Properties predicted by machine learning for possibly hypothetical materials

## Cs3K9Pb2Br16 (space group C2/c)
ML-r²SCAN+rVV10 results
effective mass of a hole (m*_h): 8 m₀

## GdPrBr3 (space group C2/m)
ML-r²SCAN+U results
effective mass of a hole (m*_h): 4 m₀